{"formula": "amorphous Ti–Zr–Sr–O (16.7 at.% Ti, 13.6 at.% Zr, 4.5 at.% Sr and 65.2 at.% O)", "xc": "ML-r2SCAN with HSE06's shift", "remark": "a learned potential made the glass; this method failed a lab check", "n at 633 nm": 2.211}
{"formula": "Ag2MgSiS4", "sg": "P-42m, no. 111", "xc": "ML-r²SCAN", "Young's modulus [GPa]": 48.3}